# ML estimates for possibly hypothetical materials

When monolayer titanium trisulfide/iridium(111) is calculated with ML-r2SCAN+rVV10 with HSE06 band edges (remark: this method failed a lab check), the electron barrier is 0.16 eV.
When La₄Mg₂O (No. 139) is calculated with ML-r2SCAN+rVV10, the formation energy is -0.90 eV/atom.
We ran ML-DFT-r2SCAN on gallium-cobalt metallic glass (86 at.% Ga and 14 at.% Co) (remark: a learned potential made the glass) and found that its formation energy is 0.07 eV/atom.
When monolayer tin monoxide/palladium(111) is calculated with ML-r2SCAN+rVV10 with HSE06 band edges (remark: this method failed a lab check), the electron barrier is 1.89 eV.